Surrogate-model predictions for real and hypothetical materials

When Si0.55Y0.26Al0.19O1.78 glass is calculated with ML-r2SCAN+rVV10 (remark: a learned potential made the glass), the formation energy per atom is -3.25 eV/atom.

When silicon lanthanum oxynitride glass (La/(Si+La) = 0.27, N/(N+O) = 0.5) is calculated with ML-r2SCAN+rVV10 (remark: a learned potential made the glass), the formation energy per atom is -2.22 eV/atom.

We ran ML-r2SCAN+rVV10 on Sn0.43Si0.42Y0.15O1.93 glass (remark: a learned potential made the glass) and found that its formation energy per atom is -2.51 eV/atom.

When Zr0.66Ge0.34O2 glass is calculated with ML-r2SCAN+rVV10 (remark: a learned potential made the glass), the formation energy per atom is -3.00 eV/atom.

When Si0.72Ti0.17Al0.11O1.94 glass is calculated with ML-r2SCAN+rVV10 (remark: a learned potential made the glass), the formation energy per atom is -3.03 eV/atom.

We ran ML-r2SCAN+rVV10 on Al0.17Te0.16Se0.67 glass (remark: a learned potential made the glass) and found that its formation energy per atom is -0.27 eV/atom.

When Zr0.47W0.28Te0.25 glass is calculated with ML-r2SCAN+rVV10 (remark: a learned potential made the glass), the formation energy per atom is -0.22 eV/atom.

When silicon strontium aluminum oxynitride glass (Sr/(Si+Sr+Al) = 0.32, Al/(Si+Sr+Al) = 0.27, N/(N+O) = 0.42) is calculated with ML-r2SCAN+rVV10 (remark: a learned potential made the glass), the formation energy per atom is -2.36 eV/atom.

When Si0.52Sr0.3Zr0.12W0.06O1.76 glass is calculated with ML-r2SCAN+rVV10 (remark: a learned potential made the glass), the formation energy per atom is -3.15 eV/atom.

When La0.79Al0.21O1.5 glass is calculated with ML-r2SCAN+rVV10 (remark: a learned potential made the glass), the formation energy per atom is -3.61 eV/atom.

We ran ML-r2SCAN+rVV10 on Si0.59Ti0.25P0.16O2.08 glass (remark: a learned potential made the glass) and found that its formation energy per atom is -2.93 eV/atom.

When Al0.84La0.09Si0.07O1.54 glass is calculated with ML-r2SCAN+rVV10 (remark: a learned potential made the glass), the formation energy per atom is -3.27 eV/atom.

We ran ML-r2SCAN+rVV10 on Si–B glass (74 at.% Si and 26 at.% B, density 2.301 g/cm³) (remark: a learned potential made the glass) and found that its formation energy per atom is 0.32 eV/atom.

When amorphous Pb45Si31Ta24 oxide is calculated with ML-r2SCAN+rVV10 (remark: a learned potential made the glass), the formation energy per atom is -2.47 eV/atom.

We ran ML-r2SCAN+rVV10 on Si0.46Y0.3Zr0.24O1.85 glass (remark: a learned potential made the glass) and found that its formation energy per atom is -3.40 eV/atom.

When In0.53Zn0.2Hf0.17Ga0.1O1.48 glass is calculated with ML-r2SCAN+rVV10 (remark: a learned potential made the glass), the formation energy per atom is -2.15 eV/atom.

When Zr0.45Si0.55 glass (density 2.854 g/cm³) is calculated with ML-r2SCAN+rVV10 (remark: a learned potential made the glass), the formation energy per atom is -0.36 eV/atom.

When glassy Zr0.39Ni0.34Hf0.2Si0.07 is calculated with ML-r2SCAN (remark: a learned potential made the glass), the formation energy per atom is -0.33 eV/atom.

When amorphous As93Fe7 oxide is calculated with ML-r2SCAN+rVV10 (remark: a learned potential made the glass), the formation energy per atom is -1.49 eV/atom.

When amorphous Ta48Zr27Nb17Y8 oxide is calculated with ML-r2SCAN+rVV10 (remark: a learned potential made the glass), the formation energy per atom is -3.22 eV/atom.

We ran ML-r2SCAN+rVV10 on Si–B–C–N glass (63 at.% Si, 7 at.% B, 14 at.% C and 16 at.% N, density 2.835 g/cm³) (remark: a learned potential made the glass) and found that its formation energy per atom is -0.06 eV/atom.

When Hf0.59Ta0.26Ti0.15O2.13 glass is calculated with ML-r2SCAN+rVV10 (remark: a learned potential made the glass), the formation energy per atom is -3.47 eV/atom.

When glassy Co0.54Fe0.22B0.24 is calculated with ML-r2SCAN (remark: a learned potential made the glass), the formation energy per atom is 0.00 eV/atom.

We ran ML-r2SCAN on glassy Co0.41Fe0.27B0.32 (remark: a learned potential made the glass) and found that its formation energy per atom is -0.03 eV/atom.

We ran ML-r2SCAN+rVV10 on Ti0.6Si0.31Nb0.09O2.04 glass (remark: a learned potential made the glass) and found that its formation energy per atom is -3.13 eV/atom.

We ran ML-r2SCAN+rVV10 on lanthanum yttrium aluminum strontium oxynitride glass (Y/(La+Y+Al+Sr) = 0.31, Al/(La+Y+Al+Sr) = 0.27, Sr/(La+Y+Al+Sr) = 0.09, N/(N+O) = 0.2) (remark: a learned potential made the glass) and found that its formation energy per atom is -3.12 eV/atom.

We ran ML-r2SCAN+rVV10 on hafnium lanthanum oxynitride glass (La/(Hf+La) = 0.4, N/(N+O) = 0.37) (remark: a learned potential made the glass) and found that its formation energy per atom is -2.95 eV/atom.

When amorphous B72Al15Na13 oxide is calculated with ML-r2SCAN+rVV10 (remark: a learned potential made the glass), the formation energy per atom is -2.63 eV/atom.

We ran ML-r2SCAN+rVV10 on Ag0.1Sb0.21S0.69 glass (remark: a learned potential made the glass) and found that its formation energy per atom is -0.04 eV/atom.

We ran ML-r2SCAN+rVV10 on amorphous Al95Ni5 oxide (remark: a learned potential made the glass) and found that its formation energy per atom is -3.18 eV/atom.

We ran ML-r2SCAN+rVV10 on amorphous N73La27 oxide (remark: a learned potential made the glass) and found that its formation energy per atom is -1.88 eV/atom.

We ran ML-r2SCAN+rVV10 on As0.35P0.65 glass (remark: a learned potential made the glass) and found that its formation energy per atom is 0.09 eV/atom.